SrAlPr₃O₇ (Cmme), (100) face, from the bulk band edges | ML-r²SCAN (remark: 4f levels left out) | ionisation energy: 3.92 eV
LaScO₃ (Pnma), (121) face, from the bulk band edges | ML-r²SCAN | ionisation energy: 6.37 eV
ScTaSeO₃ (P312), (0001) face, from the bulk band edges | ML-r²SCAN | ionisation energy: 6.81 eV
Sr2NBr (R-3m), (02-21) surface, from the bulk band edges | ML-HSE | ionisation energy: 3.72 eV
Mg₂V₂O₇ (P2₁/c), (110) face, from the bulk band edges | ML-HSE | ionisation energy: 9.18 eV
K₆MnTe₄ (P6₃mc), (101̄2) face, from the bulk band edges | ML-HSE | ionisation energy: 3.54 eV
ThO₂ (Pnnm), (110) face, from the bulk band edges | ML-r²SCAN | ionisation energy: 4.97 eV
Tl2GeTe3 (Pnma), (013) surface, from the bulk band edges | ML-HSE | ionisation energy: 4.79 eV
EuBr₂ (Pnma), (011) face, from the bulk band edges | ML-HSE | ionisation energy: 5.39 eV
MgZrF₆ (R3̄), (0001) face, from the bulk band edges | ML-r²SCAN | ionisation energy: 11.10 eV
Ge(OH)Br (P1̄), (110) face, from the bulk band edges | ML-r2SCAN+rVV10 | ionisation energy: 6.20 eV
Ba₃ScBi₃ (P2₁/c), (001) face, from the bulk band edges | ML-r2SCAN+rVV10 | ionisation energy: 3.18 eV
MgAu₂SiTe₄ (I4̄2m), (110) face, from the bulk band edges | ML-r2SCAN+rVV10 | ionisation energy: 5.29 eV
In3Ga10AgO20 (P4bm), (101) surface, from the bulk band edges | ML-HSE | ionisation energy: 7.12 eV
NaAgRu₂O₄ (C2/m), (001) face, from the bulk band edges | ML-HSE | ionisation energy: 2.83 eV
NbMo₂O₈F (P2₁/m), (122̄) face, from the bulk band edges | ML-r²SCAN | ionisation energy: 8.87 eV